Output of a DFT surrogate.

- hydrogen in aluminum at 400 K: ML-DFT (r2SCAN) free energy of segregation to grain boundaries -0.23 eV